Compound	Symmetry	System	Theory	Result
SiMnO2	R-3m	(0001) face	ML-RPBE	energy of nitrogen adsorption with the revised Perdew–Burke–Ernzerhof (RPBE) functional 0.03 eV
NbAs2 (niobium diarsenide)	C2/m	(20-1) face	ML-RPBE	energy of hydrogen adsorption with the revised Perdew–Burke–Ernzerhof (RPBE) functional 0.05 eV
Hf3Nb2Zn3Ni9Pt3	Cmcm	(110) surface	an ML model of the study of adsorption in HSE06+D4 (starting from r2SCAN's structures)	ΔE_ads of H (HSE06-D4) -0.98 eV
Mg8Ni7IrW8In8	I-4m2	(100) surface	ML-DFT (r2SCAN)	r²SCAN adsorption energy of H -0.87 eV
ordered Y2As0.75P2.25Pd2Pt2	I-4m2	(114) face	ML-RPBE	energy of nitrogen adsorption with the revised Perdew–Burke–Ernzerhof (RPBE) functional 0.38 eV
BaAu3GaS4	Pc	(010) face	ML-RPBE	energy of hydrogen adsorption with the revised Perdew–Burke–Ernzerhof (RPBE) functional 0.75 eV
YScAl3Si2	Cm	(010) surface	ML-DFT (r2SCAN)	r²SCAN adsorption energy of HCOO -3.42 eV
NaTeO3	Pm-3m	(100) surface	ML-DFT (r2SCAN)	r²SCAN adsorption energy of F 0.27 eV
Rb3TlAu6Se5	P31m	(10-10) face	ML-RPBE	energy of hydrogen adsorption with the revised Perdew–Burke–Ernzerhof (RPBE) functional 0.80 eV
Li8Te2O9	P-1	(010) face	an ML model of the study of adsorption in HSE06 (starting from r2SCAN's structures)	energy of adsorption of NH3 from the Heyd–Scuseria–Ernzerhof (HSE06) functional -0.75 eV
TiMgSi	P63/mmc	(10-12) face	ML-RPBE	RPBE Ead(CH3) 0.16 eV
Ni2MnGe	I4/mmm	(001) surface	an ML model of the study of adsorption in HSE06+D4 (starting from r2SCAN+rVV10's structures)	E_ads of CO (HSE06+D4) -1.65 eV
LiTiVSb4O10	P43	(110) face	an ML model of the study of adsorption in HSE06 (starting from r2SCAN's structures)	energy of adsorption of OH from the Heyd–Scuseria–Ernzerhof (HSE06) functional -0.05 eV
Zr5W3O19	P-1	(100) face	ML-RPBE	energy of carbon adsorption with the revised Perdew–Burke–Ernzerhof (RPBE) functional 4.51 eV
Ca7In3O2	P-1	(010) face	ML-RPBE	RPBE Ead(CH3) 0.26 eV
CoSi2 (cobalt disilicide)	Fm-3m	(210) face	ML-RPBE	energy of oxygen adsorption with the revised Perdew–Burke–Ernzerhof (RPBE) functional -0.23 eV
SrSiO3 (strontium metasilicate)	C2/c	(10-1) face	an ML model of the study of adsorption in HSE06 (starting from r2SCAN's structures)	F adsorption energy (HSE06) 1.31 eV
NiS (nickel(II) sulfide)	P63/mmc	(10-11) face	an ML model of the study of adsorption in HSE06+D4 (starting from r2SCAN's structures)	ΔE_ads of H (HSE06-D4) -0.21 eV
AlCrO3	R-3	(01-12) face	ML-RPBE	energy of chlorine adsorption with the revised Perdew–Burke–Ernzerhof (RPBE) functional -0.50 eV
Ca3Pt4Cd8	Fm-3m	(211) face	ML-BEEF-vdW, on RPBE's structures	S adsorption energy (BEEF-vdW) -1.97 eV
NbWMo2	Fm-3m	(211) surface	an ML model of the study of adsorption in HSE06 (starting from r2SCAN+rVV10's structures)	energy of adsorption of CO from the Heyd–Scuseria–Ernzerhof (HSE06) functional -2.29 eV
ordered Mo2In0.5Al0.5C	P-6m2	(11-20) face	an ML model of the study of adsorption in HSE06 (starting from r2SCAN's structures)	S adsorption energy (HSE06) -2.38 eV
TaGa2Al	I-4m2	(112) face	ML-RPBE	energy of hydrogen adsorption with the revised Perdew–Burke–Ernzerhof (RPBE) functional -0.38 eV
EuIr3P2	C2/m	(001) surface	ML-RPBE	RPBE Ead(CH3) 0.43 eV